Learned estimates of DFT results for known or invented materials:

1. CoAl10O16 [R3m], Hf on Al's site: ML-DD-RSH-CAM (remark: further charges may be stable) donor level (0/1+) above E_v 6.86 eV